ZnLaRbTe<sub>3</sub> in I4<sub>1</sub>/a by ML-HSE -> predicted bandgap energy 2.07 eV
Zr3Ir on 6H-SiC(000-1) by ML-r²SCAN -> interface energy per unit area 0.59 J/m^2
amorphous Sb-Te-Nb-Se (18 at.% Te, 11 at.% Nb and 4 at.% Se, balance Sb) by ML-r2SCAN+rVV10 (remark: a learned potential made the glass) -> formation energy E<sub>f</sub> 0.00 eV per atom
W<sub>2</sub>Cr<sub>4</sub>AlMn<sub>3</sub>MgO<sub>20</sub> in P-1 by ML-r2SCAN+U -> electron effective mass m* 4.5 mₑ
TaHf<sub>4</sub>C<sub>4</sub>N(0 0 1) surface in C2/m by ML-r²SCAN -> surface energy per unit area 2.46 J/m^2
Td-WTe<sub>2</sub> contact to monolayer PdSe<sub>2</sub> by ML-r2SCAN+rVV10 with HSE06 band edges (remark: this method failed a lab check) -> n-type barrier height 1.09 eV
Ir(100) contact to monolayer MoSe<sub>2</sub> by ML-r2SCAN+rVV10 with HSE06 band edges (remark: this method failed a lab check) -> n-type barrier height 0.93 eV
ZnSrBaSe<sub>3</sub> in Pnma by ML-HSE -> predicted bandgap energy 2.72 eV
I4/mmm Pt2Si(100) on R-3m RbLaS2(10-14) by ML-r2SCAN+rVV10 with HSE06 band edges (remark: this method failed a lab check) -> n-type barrier height 1.27 eV
amorphous Si61Y33B6 oxide by ML-r2SCAN+rVV10 (remark: a learned potential made the glass) -> formation energy E<sub>f</sub> -3.24 eV per atom
amorphous Ti89Bi11 oxide by ML-r2SCAN+rVV10 (remark: a learned potential made the glass) -> Young's modulus E 114 GPa
C<sub>18</sub>H<sub>22</sub>Br<sub>4</sub>O<sub>6</sub> in P-1 by ML-HSE -> predicted bandgap energy 4.05 eV
In0.75Ga0.25As/In0.1875Al0.3125Ga0.5As0.875Sb0.125 on GaAs(001) by ML-HSE06 + SOC (remark: this method failed a lab check) -> conduction-band offset (In<sub>0.1875</sub>Al<sub>0.3125</sub>Ga<sub>0.5</sub>As<sub>0.875</sub>Sb<sub>0.125</sub> minus In<sub>0.75</sub>Ga<sub>0.25</sub>As) 0.68 eV
Sr in Co at 550 K by ML-r²SCAN -> ΔG<sub>seg</sub> at grain boundaries -2.00 eV
VSi<sub>64</sub> in P-43m by ML-r²SCAN -> ΔE<sub>f</sub> 0.04 eV per atom
SbZnGa<sub>2</sub>(1 1 1) surface in P4/mmm by ML-r²SCAN -> DFT-r2SCAN adsorption energy of atomic sulfur -0.62 eV
Mo<sub>3</sub>Nb<sub>2</sub>V<sub>3</sub> in Immm by ML-r²SCAN -> plasma frequency ω<sub>p</sub> 6.49 eV
Al<sub>6</sub>IrBa(1 0 2) surface in P4/mmm by ML-r²SCAN -> WF 3.74 eV
cubic Ho<sub>2</sub>Ge<sub>2</sub>O<sub>7</sub> by ML-r²SCAN -> effective mass (holes) 2.36 mₑ
Au<sub>3</sub>In deposited on SiGe(110) by ML-r2SCAN with HSE06 band edges (remark: this method failed a lab check) -> n-type barrier height 0.89 eV
Si/Ge<sub>0.21875</sub>Si<sub>0.78125</sub> heterojunction on In<sub>0.5625</sub>Ga<sub>0.4375</sub>P(001) by ML-HSE06 + SOC (remark: this method failed a lab check) -> conduction-band offset (Si<sub>0.78125</sub>Ge<sub>0.21875</sub> minus Si) 0.15 eV
Sc6Ti4Ge3SN6 in P3m1 by ML-r²SCAN -> plasma frequency ω<sub>p</sub> 3.41 eV
InAgSiSe<sub>4</sub> in I-4 by ML-r2SCAN and r2SCAN+rVV10 -> static dielectric constant κ 9.6
NaMgAs<sub>2</sub>PPd<sub>2</sub> in P6<sub>3</sub>/m by ML-HSE -> predicted bandgap energy 0.00 eV